ML estimates (not simulated directly):

| compound | space group | system | method | remark | result |
|---|---|---|---|---|---|
| NdY2Bi2ClO7 | P4/mmm | (101) surface | ML-r2SCAN | - | tensile surface stress averaged over directions 1.1 N/m |
| La₆Ir₃Pt | R3, no. 146 | - | ML-r2SCAN | probably metallic, and in good metals electrons carry most of the heat | minimum lattice thermal conductivity 0.32 W/(m K) |
| Ba2TaO5 | Pnma | - | ML-r2SCAN | - | universal anisotropy index 0.3 |
| BaCr₂MnS₅ | P1, no. 1 | - | ML-r2SCAN | - | mean sound speed 2.8 km/s |
| Nd2Ca2O5 | Pbam | - | ML-r2SCAN | - | elastic constant (C12) 77 GPa |
| Br₁₀F₁₅Cl₂B₃Zn | P1̄, no. 2 | - | ML-r²SCAN+rVV10 | - | estimated least direct gap 1.8 eV |
| YCo₂IrC | P4/mmm, no. 123 | - | ML-r2SCAN | - | interband ε2 (1.5 eV) 23 |
| C₆H₉ClIHfO | P2₁/c, no. 14 | - | ML-r²SCAN+rVV10 | - | density 2.9 g/cm³ |
| La₆TiAs₂S₁₄ | P3, no. 143 | - | ML-r²SCAN shifted to the HSE06 gap | - | birefringence at long wavelengths 0.04 |
| RbNaThF₆ | P3̄, no. 147 | - | ML-r²SCAN + spin-orbit coupling | - | valence spin splitting coefficient α 0.000 eV Å |
| Ca5Co6Ni4P10 | C2/m | - | ML-r2SCAN | - | transverse sound speed 3.8 km/s |
| CaAgSeF | P4/nmm, no. 129 | at 300 K | ML-r2SCAN | - | four phonon percent of heat carrying phonons scattering 21 |
| MnIn2B6SeS12 | P21 | at 300 K | ML-r2SCAN | - | lattice thermal conductivity in 100 nm grains 2.3 W/(m K) |
| Cu₄La₅ | P6₃/mmc, no. 194 | - | ML-r2SCAN | - | resistivity times mean free path along worst axis 25 ×10⁻¹⁶ Ω m² |
| CsRbNaSb | P3̄m1, no. 164 | - | ML-r2SCAN | - | r2SCAN gap without the coupling 0.8 eV |
| Ca₄Lu₄Cu₃Ag₃Sn₂ | P4/mmm, no. 123 | - | ML-r2SCAN | - | density 7.1 g/cm³ |